Output of a DFT surrogate for real and hypothetical materials.

ML-r2SCAN+rVV10 with HSE06 band edges run on orthorhombic NiB(110)/cubic AlAs(110) interface (remark: this method failed a lab check) finished: n-type barrier height = 0.97 eV
ML-r2SCAN+rVV10 with HSE06 band edges run on cubic ThN(111)/cubic BaF₂(111) interface (remark: this method failed a lab check) finished: n-type barrier height = 1.53 eV
ML-r2SCAN+rVV10 with HSE06 band edges run on hexagonal NbN(101̄1)/cubic BN(100) interface (remark: this method failed a lab check) finished: n-type barrier height = 3.11 eV
ML-r2SCAN+rVV10 with HSE06 band edges run on cubic Cr(110)/cubic K₃AuO(110) interface (remark: this method failed a lab check) finished: n-type barrier height = 0.84 eV
ML-r2SCAN+rVV10 with HSE06 band edges run on hexagonal Tb(101̄0)/tetragonal ZnGa₂Se₄(001) interface (remark: this method failed a lab check; 4f levels left out) finished: n-type barrier height = 0.79 eV
ML-r2SCAN+rVV10 with HSE06 band edges run on Fm-3m Pd(100) on P-3m1 Ba3CaNb2O9(01-11) (remark: this method failed a lab check) finished: n-type barrier height = 1.55 eV
ML-r2SCAN+rVV10 with HSE06 band edges run on I41md NbAs(001) on R-3m LaCuO2(01-12) (remark: this method failed a lab check) finished: n-type barrier height = 1.13 eV
ML-r2SCAN+rVV10 with HSE06 band edges run on orthorhombic CuSe₂(001)/cubic TiNiSn(110) interface (remark: this method failed a lab check) finished: n-type barrier height = 0.09 eV
ML-r2SCAN+rVV10 with HSE06 band edges run on Pbcn W2C(010) on P21/m HfSe3(001) (remark: this method failed a lab check) finished: n-type barrier height = 0.07 eV
ML-r2SCAN+rVV10 with HSE06 band edges run on trigonal PtTe₂(0001)/rhombohedral AlF₃(0001) interface (remark: this method failed a lab check) finished: n-type barrier height = 1.55 eV
ML-r2SCAN+rVV10 with HSE06 band edges run on cubic Ag(111)/orthorhombic Sr₃As₄(010) interface (remark: this method failed a lab check) finished: n-type barrier height = 0.39 eV
ML-r2SCAN+rVV10 with HSE06 band edges run on Pm-3m RuAl(100) on Fm-3m BaF2(110) (remark: this method failed a lab check) finished: n-type barrier height = 2.63 eV